Surrogate-model predictions

- bixbyite Sc2O3, diffusing W interstitials in the +6 charge state: surrogate r2SCAN migration barrier 2.46 eV
- Y3Al5O12, diffusing As interstitials in the -1 charge state, garnet: ML-r2SCAN migration energy 0.96 eV
- diamond-cubic Ge [Fd-3m], one Bi atom in place of a host Ge atom with an extra Co atom between lattice sites as its nearest neighbour: estimated HSE06 (remark: shallow levels aren't counted) ε(+2/0) referenced to the valence band edge 0.63 eV
- YOF [R-3m], vacancy-mediated Mn diffusion, rhombohedral, on Y's site, paired with a vacancy of Y, charge +1: estimated r2SCAN migration energy 3.38 eV
- zinc-blende GaP, 1NN complex of Se at a site normally held by P with C occupying one Ga site: surrogate HSE06 (remark: shallow levels aren't counted) energy of the +2/0 transition above the valence band top 0.85 eV
- Ga2O3 [C2/m], interstitial palladium diffusion, β-phase, charge +4: ML-predicted r2SCAN migration barrier 1.47 eV
- ZnO, P_Zn-V_Zn pair [-1], wurtzite: surrogate r2SCAN migration barrier 2.4 eV
- ZrO2, Ca on interstitial sites carrying total charge +2, tetragonal: ML-HSE06 long-range migration barrier 2.05 eV
- MgO [Fm-3m], nearest-neighbor pair of interstitial Mn and a Zr atom occupying a Mg site: ML-predicted HSE06 (remark: shallow levels aren't counted) (0/-1) level measured from the valence band maximum 6.18 eV
- 4H-SiC, Zr(i) carrying total charge +2: ML-estimated r2SCAN long-range migration barrier 2.41 eV
- hexagonal GaN, Fe_Ga-Ti_Ga complex: estimated HSE06 (remark: shallow levels aren't counted) transition level above valence band (+1/0) 2.11 eV
- bixbyite In2O3 [Ia-3], I on O's site next to K on In's site: ML-estimated HSE06 (remark: shallow levels aren't counted) energy of the +3/+1 transition above the valence band top 0.82 eV